ML-r²SCAN gives Ca2CuPdN (#38) a resistivity–mean free path product (ρλ) of 100 ×10⁻¹⁶ Ω m².
ML-r²SCAN predicts that Sc6ZrSi (#65) has a resistivity–mean free path product (ρλ) of 30.2 ×10⁻¹⁶ Ω m².
ML-r²SCAN predicts that PtAlZn6 (#12) has a resistivity–mean free path product (ρλ) of 13.6 ×10⁻¹⁶ Ω m².
ML-r²SCAN gives La3NbZr4 (#31) a resistivity–mean free path product (ρλ) of 23.4 ×10⁻¹⁶ Ω m².
ML-r²SCAN predicts that Bi5Pd2Ru12 (#12) has a resistivity–mean free path product (ρλ) of 21.0 ×10⁻¹⁶ Ω m².
ML-r²SCAN gives Th3Co2Ge4 (#12) a resistivity–mean free path product (ρλ) of 36.7 ×10⁻¹⁶ Ω m².
ML-r²SCAN predicts that Lu7Rh4Ir9 (#12) has a resistivity–mean free path product (ρλ) of 21.1 ×10⁻¹⁶ Ω m².
ML-r²SCAN predicts that Sc6Co5Ni (#65) has a resistivity–mean free path product (ρλ) of 15.8 ×10⁻¹⁶ Ω m².